Estimates from a network trained on simulations for possibly hypothetical materials (not first-principles results):

crystal  space group  theory  remark  result
Ho₃Bi₆IBr₂O₁₂  P222₁  ML-r2SCAN meta-GGA  -  optical dielectric constant calculated with r2SCAN 5.42
Ga₂AsP with an a-Ti₀.₉Sm₀.₁O₁.₉₅ overlayer  -  ML-r2SCAN with hybrid band edges  a learned potential made the glass; this method failed a lab check; 4f levels left out  conduction band discontinuity (Ti₀.₉Sm₀.₁O₁.₉₅ relative to Ga₂AsP) 0.25 eV